Estimated by a model fitted to DFT

Q: What does ML-estimated HSE06 give for a Te_O substitution next to tungsten on the hafnium site in monoclinic HfO2 (remark: shallow levels aren't counted)?
A: The ε(+8/+6) referenced to the valence band edge is 0.58 eV.